Estimated by a model fitted to DFT

- P63/mmc NiAs(10-10) on Cmc21 Si2N2O(110): surrogate r2SCAN+rVV10 (remark: this method failed a lab check: work of separation) work of separation 1.27 J/m²
- cubic Co2FeSi (110) with a cubic ZrRu (110) overlayer: surrogate r2SCAN+rVV10 work of separation 4.32 J/m²